According to ML-r²SCAN+rVV10, SrCaNiBiO<sub>6</sub> [#7] has a formation energy of -1.98 eV per atom. According to ML-r2SCAN meta-GGA, the neutral point defect V<sub>Sr</sub> in Sr<sub>8</sub>Mo<sub>3</sub>In<sub>4</sub>N<sub>5</sub> [#71] (Sr-rich chemical potentials) has a formation energy of 2.07 eV. According to ML-r²SCAN+rVV10, Si–Al–Ca–O glass (22.6 at.% Si, 11.1 at.% Al, 2.2 at.% Ca and 64.1 at.% O) (remark: a learned potential made the glass) has a Young's modulus of 77 GPa. According to ML-r²SCAN+rVV10, SrCa2SnBr8 [P2/m] has a mean electron effective mass of 1.08 electron masses. According to ML-r2SCAN meta-GGA, the neutral point defect V<sub>O</sub> in Cd<sub>2</sub>SiO<sub>4</sub> [#70] (O-rich chemical potentials) has a formation energy of 4.67 eV. At the ML-r2SCAN meta-GGA level, Sc<sub>2</sub>CuGa<sub>3</sub> [#156] shows a shear modulus of 68 GPa. According to ML-r2SCAN meta-GGA, amorphous SiO2/HfO2 with an oxide layer of 75% Ta and 25% Zr (remark: a learned potential made the glass; this method failed a lab check; the HfO2 is largely crystalline) has a threshold shift of -0.155 V. At the ML-r2SCAN meta-GGA level, YAl(PO<sub>4</sub>)<sub>2</sub> [#119] shows a static dielectric constant of 9.6.